Estimated by a model fitted to DFT

## TaB2 (10-12) on a Ca (100) substrate
estimated r2SCAN+rVV10 results
work of separation: 2.4 J/m²

## HfH2 (112) on a TaC (100) substrate
estimated r2SCAN+rVV10 results
work of separation: 2.8 J/m²

## Pmmn TaNi3(010) on Pnma Ca2Sn(100)
estimated r2SCAN+rVV10 results
remark: this method failed a lab check: work of separation
work of separation: 2.4 J/m²

## R-3m PdCoO2(01-12) on Pbcn V2C(010)
estimated r2SCAN+rVV10 results
work of separation: 3.5 J/m²

## Nb3B2 (110) on a MoSi2 (101) substrate
estimated r2SCAN+rVV10 results
work of separation: 4.7 J/m²

## HoHg (100) on a Na2Te (111) substrate
estimated r2SCAN+rVV10 results
remark: this method failed a lab check: work of separation
work of separation: 0.8 J/m²

## Hf (10-10) on a TiC (100) substrate
estimated r2SCAN+rVV10 results
work of separation: 3.7 J/m²

## Ba2NF (10-14) on a SrHfO3 (101) substrate
estimated r2SCAN+rVV10 results
work of separation: 2.5 J/m²